# Output of a DFT surrogate (not first-principles results)

Calculations on CsRb2Li3Tl4In3Br13 (P2_1/m) with ML-r2SCAN+rVV10 yield an electron effective mass m* of 0.66 mₑ. With ML-HSE06 + SOC, we obtain for In0.1875Al0.8125As0.375Sb0.625/In0.0625Al0.9375As on GaSb(001) (remark: this method failed a lab check) a valence-band edge of In0.1875Al0.8125As0.375Sb0.625 above that of In0.0625Al0.9375As of 0.28 eV. Calculations on zirconium silicon magnesium oxide glass (Zr0.54Si0.36Mg0.1O1.9) with ML-r²SCAN (remark: a learned potential made the glass) yield a low-frequency dielectric constant of 13.4. Calculations on KCu2Se2 (potassium copper selenide) (Cmmm) with ML-r²SCAN yield a formation enthalpy of -0.58 eV/atom. Calculations on a (121) slab of YFeO3 (yttrium iron oxide) (Pnma) (from the bulk band edges) with ML-r2SCAN+U yield an ionization potential (IP) of 6.58 eV. Calculations on β-In0.5Ga1.5O3/β-Al0.5Ga1.5O3 on β-Al0.75In0.5Ga0.75O3(−201) with an ML model of a dielectric-dependent hybrid + SOC (remark: this method failed a lab check) yield a conduction-band edge of β-Al0.5Ga1.5O3 above that of β-In0.5Ga1.5O3 of 0.35 eV. With ML-r²SCAN, we obtain for Ca6MnO7(OH) (P-1) a bulk modulus B of 108 GPa. Calculations on Se-Ga-Ge glass (25 at.% Ga and 23 at.% Ge, balance Se) with ML-r2SCAN+rVV10 (remark: a learned potential made the glass) yield a Young's modulus (Y) of 37.3 GPa. Calculations on Dy3Y5Se12 (dysprosium yttrium selenide) (R-3) with ML-r²SCAN (remark: 4f levels left out) yield an estimated electronic band gap of 2.25 eV. Calculations on the crystalline MoRu/ZrO2 interface, with 7 O/nm² at the interface with ML-r²SCAN (remark: a learned potential made the glass; this method failed a lab check) yield an effective work function (EWF) of 4.76 eV. With ML-r2SCAN, quasi-harmonic to first order, we obtain for the Ti-Cd compound Ti3Cd5 (Cmcm) a mean linear thermal expansion coefficient at room temperature from r2SCAN of 15.7 ×10⁻⁶ K⁻¹. With ML-r²SCAN, we obtain for a single strontium impurity atom in Al an impurity solution energy relative to its pure element of 1.71 eV. With ML-r2SCAN+rVV10 with HSE06 band edges, we obtain for monolayer MoSSe (Se side down) on VN(100) (remark: this method failed a lab check) a barrier height ΦBn of 0.45 eV. With ML-r²SCAN, we obtain for KSnSbAu2 (P4/nmm) an estimated electronic band gap of 0.00 eV. With ML-HSE, we obtain for RaIn4Se10S21 (Pc) an estimated electronic band gap of 2.02 eV. Calculations on a (001) slab of Ba7In2Te6F8 (C2/m) (from the bulk band edges) with ML-r²SCAN yield an ionization potential (IP) of 4.34 eV.